- ordered Mg0.5Zn0.5Te in I-42d, no. 122: ML-HSE06 estimated band gap 2.80 eV
- LaVZn2H2O6 in C2/c: an ML model of an optimally tuned hybrid with spin-orbit coupling estimated band gap 4.15 eV
- Ca3WO6 in R-3: ML-HSE06 estimated band gap 4.83 eV
- FK3O4 in Immm, no. 71: ML-HSE06 estimated band gap 1.99 eV
- AgCaCl6Gd in P-31c, no. 163: ML-HSE06 estimated band gap 5.00 eV
- Y2Sc2Sn2O in I4/mmm: ML-HSE06 estimated band gap 0.00 eV
- InK4S16Sb9 in C2/c, no. 15: ML-HSE06 estimated band gap 2.14 eV
- CaB2H8 in C2: ML-HSE06 estimated band gap 6.13 eV
- GeNiO3 in Pbca, no. 61: ML-G0W0 with spin-orbit coupling estimated band gap 3.81 eV
- C16H14N2TeS2 in C2, no. 5: ML-HSE06 estimated band gap 3.09 eV
- ScSi4Te4Zr3 in P4mm, no. 99: ML-HSE06 estimated band gap 0.00 eV
- Li2Se2SnTe2Zn in Fmm2, no. 42: ML-HSE06 estimated band gap 1.38 eV
- C13H10NO2P in C2, no. 5: ML-HSE06 estimated band gap 4.34 eV
- O8P2TeTi in P2_1/m, no. 11: ML-HSE06 estimated band gap 3.79 eV
- Al3AsIn3PSe6 in C2/c, no. 15: ML-HSE06 estimated band gap 1.89 eV
- SmInS3 in Pna21: ML-HSE06 (remark: 4f levels left out) estimated band gap 2.68 eV
- Ca4N4Ti in C2/c, no. 15: ML-HSE06 estimated band gap 2.55 eV
- As6Ge2Li4MgSr2 in C2/m, no. 12: ML-HSE06 estimated band gap 0.68 eV
- TlPSe2S in Immm: ML-HSE06 estimated band gap 1.75 eV
- Cr6Se8Ti in P-1, no. 2: ML-HSE06 estimated band gap 0.61 eV
- Ac2AgBa2O6 in C2/m, no. 12: ML-HSE06 estimated band gap 1.54 eV
- Nb3O2Te4 in P3m1, no. 156: ML-HSE06 estimated band gap 0.00 eV
- BiLuO4 in P2_1/c, no. 14: ML-HSE06 estimated band gap 2.11 eV
- CoCr2MnO6 in R3, no. 146: ML-HSE06 estimated band gap 2.75 eV
- CuRbSe2 in C2/c, no. 15: ML-HSE06 estimated band gap 1.24 eV
- CrMnNbO6 in P312, no. 149: ML-HSE06 estimated band gap 2.47 eV
- O3U in Pc, no. 7: ML-HSE06 estimated band gap 3.44 eV
- Sr2FeRuS6 in Fm-3m: ML-HSE06 estimated band gap 0.00 eV
- Np2O10P2Pb in Fddd, no. 70: ML-HSE06 estimated band gap 3.44 eV
- Sn3W4S11 in P-3: ML-HSE06+D3 estimated band gap 1.06 eV
- CaO12Si4Zn3 in R3, no. 146: ML-HSE06 estimated band gap 5.67 eV
- KPrO2 in R-3m: ML-HSE06 (remark: 4f levels left out) estimated band gap 5.11 eV